Approximate values from a learned model for materials that may not exist (not simulated directly).

## P-4m2 InGaP2(112) [zincblende (110)] on P4/nmm BiOF(001), fit 2
ML-r²SCAN+rVV10 with HSE06 band edges results
CBM of the film relative to the substrate: 0.5 eV

## Fm-3m SrO(100) on R-3m RbTbS2(10-11)
ML-r²SCAN+rVV10 with HSE06 band edges results
remark: 4f levels left out
CBM of the film relative to the substrate: 2.0 eV

## I-42d MgGeP2(001) on Pnma GdGaO3(001)
ML-r²SCAN+rVV10 with HSE06 band edges results
remark: 4f levels left out
CBM of the film relative to the substrate: -0.8 eV

## hexagonal MoS$_2$(0001)/rhombohedral GeTe(11$\bar{2}$0) junction
ML-r²SCAN+rVV10 with HSE06 band edges results
CBM of the film relative to the substrate: -0.1 eV

## cubic SrSe(100)/orthorhombic Ta$_3$N$_5$(001) junction
ML-r²SCAN+rVV10 with HSE06 band edges results
CBM of the film relative to the substrate: 0.9 eV

## R-3c RhF3(10-14) on I41/amd TiO2(112)
ML-r²SCAN+rVV10 with HSE06 band edges results
CBM of the film relative to the substrate: 0.4 eV

## Pm-3m KZnF3(100) on P63mc ZnS(10-10)
ML-r²SCAN+rVV10 with HSE06 band edges results
CBM of the film relative to the substrate: 0.7 eV

## orthorhombic GeSe(100)/hexagonal SrIn$_2$P$_2$(0001) junction
ML-r²SCAN+rVV10 with HSE06 band edges results
CBM of the film relative to the substrate: -0.3 eV